ML estimates for possibly hypothetical materials (not simulated directly).

With ML-r²SCAN with HSE06 band edges, we obtain for a Cu vacancy in KNaCu₂Bi₄Te₈ in #2 (remark: further charges may be stable) an acceptor level (0/1−) above Ev of 0.00 eV.
Calculations on amorphous silicon-antimony-tellurium-sulfur (8 at.% Si, 73 at.% Sb, 12 at.% Te and 7 at.% S) with ML-r²SCAN+rVV10 (remark: a learned potential made the glass) yield a formation energy per atom of 0.08 eV/atom.
Calculations on a film of Pt(001) on Li₃PO₄(110) (lithiophosphate structure) with ML-r²SCAN+rVV10 with HSE06 band edges yield an n-type Schottky barrier height of 5.22 eV.
Calculations on TiSn₂Sb₂O₁₀ in #14 (at 300 K) with ML-r²SCAN+rVV10 yield an isotope-pure lattice thermal conductivity (LTC) of 8.4 W m⁻¹ K⁻¹.
With ML-r²SCAN+rVV10, we obtain for a film of Os(0001) on LiF(110) (rock salt structure) (remark: this method failed a lab check) an interfacial work of separation of 0.61 J m-2.
Calculations on Li3TaS4 in Pnma with ML-r²SCAN and r²SCAN+rVV10 yield a static εr of 6.19.
With ML-r²SCAN with HSE06 band edges, we obtain for ReO₃ on H-terminated diamond(100) (remark: this method failed a lab check) an n-type Schottky barrier height of 4.91 eV.
Calculations on O vacancy in Zn3Sb2O8 in P21/c with ML-DD-RSH-CAM (remark: further charges may be stable) yield an acceptor level (0/1−) above Ev of 4.71 eV.